Approximate values from a learned model for materials that may not exist (not simulated directly):

Within ML-r2SCAN, Au4ZnGa (Cmc21) is found to have an interband ε2 (0.5 eV) of 111.

ThCuZn (P63/mmc) was studied in ML-r2SCAN, where its interband ε2 (0.5 eV) equals 75.

Within ML-r2SCAN, Ba3ZnGe3Pd8 (P4/mmm) is found to have an interband ε2 (0.5 eV) of 51.

Nb6Ir2Rh (C2/m) was studied in ML-r2SCAN, where its interband ε2 (0.5 eV) equals 120.

LaIrP2 (R-3m) was studied in ML-r2SCAN, where its interband ε2 (0.5 eV) equals 6.6.

La3CuSi2 (Pnma) was studied in ML-r2SCAN, where its interband ε2 (0.5 eV) equals 32.3.

Within ML-r2SCAN, CaScSn4Al2 (R-3m) is found to have an interband ε2 (0.5 eV) of 71.

Within ML-r2SCAN, Nb5CuB3 (P4/mbm) is found to have an interband ε2 (0.5 eV) of 70.

Sr2LaTa4AgPt6 (Fm-3m) was studied in ML-r2SCAN, where its interband ε2 (0.5 eV) equals 69.

Within ML-r2SCAN, VMoP2 (Imm2) is found to have an interband ε2 (0.5 eV) of 30.8.

Within ML-r2SCAN, V10Ge5Ir3Pt2 (Cc) is found to have an interband ε2 (0.5 eV) of 58.

Within ML-r2SCAN, Sr2Rh3AgGa4 (P-4m2) is found to have an interband ε2 (0.5 eV) of 92.

In3ZnO (P63/m) was studied in ML-r2SCAN, where its interband ε2 (0.5 eV) equals 86.

Within ML-r2SCAN, La2Mg4RuCo (Amm2) is found to have an interband ε2 (0.5 eV) of 60.

Within ML-r2SCAN, Y2NbIr4Ge3 (P-4m2) is found to have an interband ε2 (0.5 eV) of 42.0.

Mg3Bi5 (Cmmm) was studied in ML-r2SCAN, where its interband ε2 (0.5 eV) equals 111.

Within ML-r2SCAN, YbSe (Fm-3m) is found to have an interband ε2 (0.5 eV) of 19.7.

BiPd2C4 (I41/a) was studied in ML-r2SCAN, where its interband ε2 (0.5 eV) equals 16.2.

Within ML-r2SCAN, Ni2Mo3Pd6Pt (P-62m) is found to have an interband ε2 (0.5 eV) of 108.

SmCrGe3 (P63/mmc) was studied in ML-r2SCAN, where its interband ε2 (0.5 eV) equals 29.3.

Within ML-r2SCAN, V6Mo5Ru (Immm) is found to have an interband ε2 (0.5 eV) of 67.

MgPtSn2 (Cmce) was studied in ML-r2SCAN, where its interband ε2 (0.5 eV) equals 56.

ThNi2PdN (P4/mmm) was studied in ML-r2SCAN, where its interband ε2 (0.5 eV) equals 35.3.

Hf2Sb3O (Cm) was studied in ML-r2SCAN+rVV10, where its interband ε2 (0.5 eV) equals 27.9.

CaCo2 (Fd-3m) was studied in ML-r2SCAN, where its interband ε2 (0.5 eV) equals 40.9.

Within ML-r2SCAN, La6CaGe5 (Immm) is found to have an interband ε2 (0.5 eV) of 28.2.

Sr2CoB4Ir6 (P4mm) was studied in ML-r2SCAN, where its interband ε2 (0.5 eV) equals 30.2.

GaNiRhSi (F-43m) was studied in ML-r2SCAN, where its interband ε2 (0.5 eV) equals 39.6.

Within ML-r2SCAN, YMg4Ag5 (P4/mmm) is found to have an interband ε2 (0.5 eV) of 94.

Within ML-r2SCAN, Sc6MnPd5 (Immm) is found to have an interband ε2 (0.5 eV) of 53.

LaMgCo4Fe2 (R-3m) was studied in ML-r2SCAN, where its interband ε2 (0.5 eV) equals 68.

Within ML-r2SCAN, LaTi5Ir6 (R-3m) is found to have an interband ε2 (0.5 eV) of 52.